Surrogate-model predictions

Crystal	Symmetry	System	Theory	Remark	Result
monoclinic hafnium dioxide	-	Fe–N defect pair (Feᵢ–Nᵢ)	ML-estimated HSE06	shallow levels aren't counted	acceptor ionization energy (0/−1) 3.36 eV
monoclinic ZrO2	P21/c	Al on Zr's site next to interstitial Mn	ML-estimated HSE06	shallow levels aren't counted	triple donor level (+3/+2) above Ev 1.59 eV